Machine-learning estimates, not calculations

{"compound": "P4/mmm BaNb4O6(001) on I4/mmm In(101)", "method": "ML-predicted r²SCAN+rVV10", "separation work [J m-2]": 0.84}